Estimated by a model fitted to DFT

Compound, Functional, Remark, Work of separation [J/m²]
tetragonal Ti4O5 (101)/tetragonal CuAu (001), ML-r²SCAN+rVV10, -, 3.15
R3m KNO3(11-20) on P-3m1 Sm2O2S(0001), ML-r²SCAN+rVV10, -, 0.66
P42/mnm TaO2(110) on Fd-3m TiW(110) [bcc (110)], ML-r²SCAN+rVV10, -, 2.91
NiAs-type RhTe (10-10)/hexagonal InGaO3 (11-20), ML-r²SCAN+rVV10, this method failed a lab check: work of separation, 0.58
P4/mmm CoPt(100) on I41/a BaWO4(101), ML-r²SCAN+rVV10, this method failed a lab check: work of separation, 0.71
rhombohedral BaSnF6 (11-20)/tetragonal SrTiN2 (001), ML-r²SCAN+rVV10, -, 0.64
cubic YB6 (110)/cubic YPd3 (110), ML-r²SCAN+rVV10, -, 4.52
C40 NbGe2 (10-10)/orthorhombic GeAsSe (001), ML-r²SCAN+rVV10, this method failed a lab check: work of separation, 1.17
Y (0001)/N-terminated ε-TaN-type TaN (11−21), ML-r²SCAN+rVV10, "this method has passed no lab check, and failed one on pairs that react", 3.8
413 MAX phase AlTi4N3 (0001)/monoclinic Bi2O3 (010), ML-r²SCAN+rVV10, this method failed a lab check: work of separation, 2.15
orthorhombic SrSn (111)/cubic C (100), ML-r²SCAN+rVV10, this method failed a lab check: work of separation, 2.24
cubic ZnSe (110)/orthorhombic antiperovskite Sr3SiO (001), ML-r²SCAN+rVV10, -, 1.22
P6/mmm LaZn5(0001) on R-3m Bi(0001), ML-r²SCAN+rVV10, -, 0.91
P4/mmm TaRu(110) on Pm-3m MgAg(100), ML-r²SCAN+rVV10, -, 2.87
β-WP2 (010)/rhombohedral Ga2O3 (10-11), ML-r²SCAN+rVV10, this method failed a lab check: work of separation, 1.45
cubic HfW2 (100)/tetragonal Sr4As2O (001), ML-r²SCAN+rVV10, this method failed a lab check: work of separation, 1.86
L12 ThRh3 (111)/tetragonal FePt (001), ML-r²SCAN+rVV10, -, 4.11
hexagonal Ti5Si3 (10-10)/tetragonal MoO2 (101), ML-r²SCAN+rVV10, -, 3.95
R3m Sb2TeSe2(0001) on Fm-3m HfO2(111), ML-r²SCAN+rVV10, -, 0.3
hexagonal Re (10-10)/orthorhombic W2C (010), ML-r²SCAN+rVV10, -, 5.44
cubic ZrN (100)/cubic GeTe (100), ML-r²SCAN+rVV10, this method failed a lab check: work of separation, 1.06
orthorhombic Sr2SnS4 (100)/tetragonal ZrO2 (001), ML-r²SCAN+rVV10, -, 0.57
Pnma IrGe(001) on Pbcn Rh2O3(010), ML-r²SCAN+rVV10, this method failed a lab check: work of separation, 2.54
CrB-type NiB (010)/cubic Ho2O3 (110), ML-r²SCAN+rVV10, this method failed a lab check: work of separation, 1.18